# Estimates from a network trained on simulations for possibly hypothetical materials (not calculations)

| compound | symmetry | system | theory | remark | result |
|---|---|---|---|---|---|
| Al2Zn2In | P4/mbm | - | ML-DFT (r2SCAN) | - | unscreened Drude plasma energy 8.8 eV |
| BeNi2O3 | Cc | - | ML-DFT (r2SCAN) | - | (e_31,f²/ε)_max 4.4 GPa |
| MgBeSi2P4 | I-4 | - | ML-DFT (r2SCAN) | - | max. thickness-mode k² 0.0 % |
| CsIn2MoF8 | P-1 | - | ML-r2SCAN+U | - | electron density-of-states effective mass 0.7 mₑ |
| SrZn3Hf4O12 | Pm | - | ML-r2SCAN + SOC | - | r2SCAN gap with SOC 4.0 eV |
| La2Pd2O5 | P4_2/m | niobium substitutional on oxygen | ML-hybrid DFT (HSE06) | further charges may be stable | charge-state transition level (+/0) under the CBM 1.2 eV |
| Mg7In | Fm-3m | - | ML-DFT (r2SCAN) | - | interband ε_2 at 1 eV 52 |
| Mn13Fe3 | Amm2 | - | ML-DFT (r2SCAN) | - | unscreened Drude plasma energy 2.6 eV |